Estimated by a model fitted to DFT

Pm-3m FeCo(110) on Pm-3m Ti3InN(110); ML-estimated r2SCAN+rVV10; work per unit area to separate the interface into two free surfaces 4.61 J m-2